crystal & symmetry & theory & result \\
\hline
Ca2AlVO6 & P21/c & ML-r²SCAN shifted to the HSE06 gap & Δn(λ → ∞) 0.010 \\
Sc3WGe5 & Amm2 & ML-DFT-r2SCAN & LSPR quality factor −ε′/ε″ (λ = 633 nm) 0.0 \\